Estimates, from a fitted model

Columns: ML-estimated elastic constant C33 [GPa]; ML-estimated total thermal conductivity [W/(cm K)]; ML-estimated Youngs modulus [GPa]; ML-estimated shear modulus [gigapascals]; ML-estimated bulk modulus K [gigapascals]
VGaSe4 | 44.7, 0.0187, 37, 14.8, 27.0
Si3As4 | 103, 0.091, 80, 32.0, 52
Ca2Mg6Si4Zn3O19 | 239, 0.0251, 150, 61, 121
I4/mmm CoIr2 | 490, 0.75, 430, 170, 302
YFe10V1.9Ta0.1 | 239, 0.090, 180, 69, 139
Tl3SbSe3 | 30.5, 0.00318, 17, 6.4, 19.2
Zn2Te | 71, 0.057, 51, 19.5, 40.8
SbSe | 39.1, 0.0103, 46, 18.5, 39.8